| Formula | Space group | Method | Predicted bandgap [eV] |
|---|---|---|---|
| Cs2PaSbO6 | Fm-3m | ML-HSE06 hybrid DFT | 4.66 |
| C18H20N4 | P-1, No. 2 | ML-DD-r2SCANH with spin-orbit coupling | 5.18 |
| Rb2TcH9 | P-62m, No. 189 | ML-HSE06 hybrid DFT | 6.02 |
| Ni2RuSe4 | P-1, No. 2 | ML-HSE06 hybrid DFT | 0.00 |
| Rh3IrS6 | P-1, No. 2 | ML-GW (G0W0 from r2SCAN) | 0.90 |
| Co2Pd2Cl9F3 | P42/m, No. 84 | ML-GW (G0W0 from r2SCAN) | 1.30 |
| CuZr2(AsO4)3 | R-3c | ML-HSE06 hybrid DFT | 3.60 |
| SrCaLaBiO6 | P2, No. 3 | ML-G0W0 with spin-orbit coupling | 4.35 |